Approximate values from a learned model for known or invented materials (not first-principles results).

Calculations on silver containing dissolved magnesium at 850 kelvin with ML-r²SCAN yield an intergranular segregation free energy of -0.13 eV.
Calculations on Sc in hcp Co at 850 K with ML-r²SCAN yield an intergranular segregation free energy of -0.67 eV.